Approximate values: calculated results with some random noise added.

We consider the F interstitial at the interface between Si0.5Ge0.5 and the Si(111) substrate (at a coverage of 1.95 × 10¹⁴ atoms cm⁻²) (remark: the alloy is an ordered stand-in), for which the approximate r2SCAN meta-GGA ΔE (interface interstitial minus main interface site) is 0.01 eV.
Next is S in place of P at the interface of In0.5Al0.5P on In0.5Ga0.5P(001) (1.55×10¹⁴ per cm²), where approximate HSE06 hybrid DFT puts the substitutional impurity energy on the phosphorus site in the bulk region of In0.5Ga0.5P, referenced to the principal interface site at about 0.03 eV.
The approximate HSE06 hybrid DFT number for the relative energy when substituting for Ge in the bulk-like region of Ge (main interface site = 0) of the GaAs/Ge(110) heterojunction with C replacing an interfacial Ge atom (at a coverage of 1.46 × 10¹⁴ atoms cm⁻²) is about 0.2 eV.
We report the approximate r2SCAN meta-GGA substitutional impurity energy on the phosphorus site in the bulk region of In0.5Ga0.5P, referenced to the principal interface site for As in place of P at the interface of In0.5Al0.5P on In0.5Ga0.5P(001) (1.55×10¹⁴ per cm²) as -0.03 eV.
Our approximate HSE06 hybrid DFT estimate of the relative energy (Ge site in the 2nd Ge atomic layer vs. main interface site) for Te in place of Ge or Si at the interface of Ge on Si(110) (1.59×10¹⁴ per cm²) is -0.06 eV.
Question: For carbon sitting on arsenic or phosphorus sites where the In0.5Ga0.5P layer meets the underlying GaAs(001) (at a coverage of 1.56 × 10¹⁴ atoms cm⁻²), what is the energy with respect to the main interfacial site when replacing arsenic in the first atomic layer of GaAs in approximate HSE06 hybrid DFT? Answer: 0.00 eV.
Question: For Bi_Ge or Bi_Si at the Ge/Si(001) interface (at a coverage of 1.69 × 10¹⁴ atoms cm⁻²), what is the relative energy when substituting for Si in the bulk-like region of Si (main interface site = 0) in approximate HSE06 hybrid DFT? Answer: 0.0 eV.
Question: For phosphorus substituted for nitrogen at the interface of AlN grown on GaN(0001) (at a coverage of 2.85 × 10¹⁴ atoms cm⁻²), what is the substitutional impurity energy on the nitrogen site in the bulk region of GaN, referenced to the principal interface site in approximate HSE06 hybrid DFT? Answer: about 0.0 eV.
Entry for the Si0.5Ge0.5/Ge(001) heterojunction with an interfacial Ge or Si atom replaced by Pb (at a coverage of 1.55 × 10¹⁴ atoms cm⁻²) (remark: the alloy is an ordered stand-in): approximate HSE06 hybrid DFT substitutional impurity energy on the silicon site in the bulk region of Si0.5Ge0.5, referenced to the principal interface site = about -0.01 eV.
